{"compound": "monoclinic La4Tl3InBr4F12", "space_group": "C2/c", "method": "ML-r²SCAN+rVV10", "hole mass [m_e]": 4.0}
{"compound": "monoclinic Cs3Cu3Si4Hg3Se6S10", "space_group": "P21", "method": "ML-r²SCAN+rVV10", "hole mass [m_e]": 4.5}
{"compound": "triclinic Cs2RbTlH4S4", "space_group": "P-1", "method": "ML-DFT-r2SCAN", "hole mass [m_e]": 4.9}
{"compound": "triclinic As11H10N4O3Se2", "space_group": "P-1", "method": "ML-r²SCAN+rVV10", "hole mass [m_e]": 3.7}
{"compound": "Be2TaVO6", "space_group": "P1", "method": "ML-r²SCAN+U", "hole mass [m_e]": 12.3}
{"compound": "Tl2SnSeS", "space_group": "P21/m", "method": "ML-r²SCAN+rVV10", "hole mass [m_e]": 0.289}
{"compound": "C17H14N2O3", "space_group": "P-1", "method": "ML-r²SCAN+rVV10", "hole mass [m_e]": 9.2}
{"compound": "RbCuNiS2", "space_group": "Cmme", "method": "ML-r²SCAN+rVV10", "hole mass [m_e]": 1.79}
{"compound": "triclinic C6F5IN2O2", "space_group": "P-1", "method": "ML-r²SCAN+rVV10", "hole mass [m_e]": 5.6}
{"compound": "orthorhombic tantalum oxide trifluoride (TaOF3)", "space_group": "P212121", "method": "ML-DFT-r2SCAN", "hole mass [m_e]": 4.4}
{"compound": "CsSbAs", "space_group": "I-4", "method": "ML-r²SCAN+rVV10", "hole mass [m_e]": 1.48}
{"compound": "AuSbOSe", "space_group": "P21", "method": "ML-DFT-r2SCAN", "hole mass [m_e]": 1.44}
{"compound": "monoclinic TlMgI2F", "space_group": "P21/m", "method": "ML-r²SCAN+rVV10", "hole mass [m_e]": 1.02}
{"compound": "monoclinic NaBi(CO3)2", "space_group": "C2/c", "method": "ML-DFT-r2SCAN", "hole mass [m_e]": 4.2}
{"compound": "monoclinic Sc3In9Ni4O24", "space_group": "P21/c", "method": "ML-r²SCAN+U", "hole mass [m_e]": 3.4}
{"compound": "triclinic TlFe(PO4)F", "space_group": "P-1", "method": "ML-r²SCAN+U", "hole mass [m_e]": 4.1}